Machine-learning estimates, not calculations

* m-ZrO2, C_i interstitial paired with a Co_i interstitial: surrogate HSE06 (remark: shallow levels aren't counted) location of ε(+7/+6) above the valence band edge 0.66 eV
* monoclinic HfO2, substitutional Lu on the Hf site next to a single Cr interstitial: ML-predicted HSE06 (remark: shallow levels aren't counted) thermodynamic charge transition level (+1/0) from the valence band 3.05 eV
* w-AlN, nearest-neighbour configuration of S occupying one N site and W substituting for Al: surrogate HSE06 (remark: shallow levels aren't counted) transition level above valence band (+4/+3) 1.03 eV
* θ-Al2O3, Si_O-H_i pair: ML-predicted HSE06 (remark: shallow levels aren't counted) transition level above valence band (+3/+1) 2.16 eV
* β-Ga2O3, Li on Ga's site next to interstitial Be: estimated HSE06 (remark: shallow levels aren't counted) ε(+2/+1) above the valence band maximum 0.37 eV
* HfSiO4 (I41/amd), nitrogen substituting for oxygen next to a P_Hf substitution: ML-estimated HSE06 (remark: shallow levels aren't counted) +1/0 level relative to the VBM 1.82 eV
* 2H-MoS2 (P63/mmc), nearest-neighbor pair of an extra, interstitial F atom and substitutional In on the Mo sublattice: ML-predicted HSE06 (remark: shallow levels aren't counted) transition level above valence band (-1/-2) 0.33 eV
* 4H-SiC, Ag_Si-V_Si complex: ML-estimated HSE06 (remark: shallow levels aren't counted) transition level above valence band (+1/0) 0.31 eV